Machine-learning estimates for known or invented materials (not calculations).

compound	symmetry	method	bulk modulus B [GPa]
Fe2OsO6	P42/mnm	ML-r²SCAN+U	206
AgCoGaS3	C2	ML-r²SCAN+rVV10	73
CrVB4	P6/mmm	ML-r²SCAN+rVV10	258
Ca2In3Bi	Pc	ML-r2SCAN	39.5
Ga32AsP31	P-43m	ML-r²SCAN+rVV10	89
BaEr4Ga	P4/mmm	ML-r2SCAN	34.8
Sc3Hf2B4N3	P63mc	ML-r2SCAN	233
Y2PtCuSr4	Amm2	ML-r2SCAN	26.9
BiHgO2Cl	C2/m	ML-r2SCAN	45.4
Zr2O	Pnnm	ML-r2SCAN	171
C13H9IN2O6	Pbcm	ML-r2SCAN	13.2
Sr4TiGa4Fe3Ag6	C2/m	ML-r2SCAN	57